Estimates from a network trained on simulations for known or invented materials:

formula, space group, system, theory, remark, result
"interface of Ga0.4375In0.5625As with Ga0.0625Al0.9375Sb, pseudomorphic on Al0.75Ga0.25As(110)", -, -, ML-HSE06+SOC, this method failed a lab check, electron barrier from the first layer into the second 0.18 eV
Li2HgGeTe2S2, "C2, #5", "V_S× center, S-rich", ML-r²SCAN, -, formation energy 1.88 eV
"interface of Ca0.5Sr0.5ZrO3 with lanthanum scandate, pseudomorphic on Sr0.5Pb0.5Sn0.75Ti0.25O3(001)", -, -, an ML model of a dielectric-dependent hybrid+SOC, this method failed a lab check, electron barrier from the first layer into the second 0.74 eV
Al2HfO5, "Pbam, #55", "(111) surface plane, from the bulk band edges", ML-HSE, -, ionization energy 7.89 eV
"melt-quenched amorphous Hf–P–Si–O (31.46 at.% Hf, 1.32 at.% P, 0.33 at.% Si and 66.89 at.% O)", -, -, ML-r²SCAN+rVV10, a learned potential made the glass, formation energy -3.67 eV/atom
niobium diselenide (0001) [P63/mmc]/lithium niobite (0001) [P63/mmc] Schottky contact, -, -, ML-r²SCAN+rVV10 with HSE06 band edges, this method failed a lab check, electron barrier 2.21 eV
ScTiRh6, P-42m, -, ML-r²SCAN, -, shear modulus 109 GPa
CdAl4P4O, "I-4, #82", -, ML-r²SCAN, -, bulk modulus 88 GPa
RbLaO2 (10-11) [R-3m]/carbon (111) [Fd-3m] interface, -, -, ML-r²SCAN+rVV10 with HSE06 band edges, -, valence offset (film less substrate) 0.18 eV
ErAgHg, "P-62m, #189", -, ML-r²SCAN, 4f levels left out, estimated band gap 0.00 eV
La2Ni3PdGe4, P63/mmc, (11-20) surface, ML-RPBE, -, adsorption energy of CO by RPBE -1.40 eV
NiHf(BO3)2, "Pnn2, #34", -, ML-r²SCAN+U and HSE06, -, static dielectric constant 10.1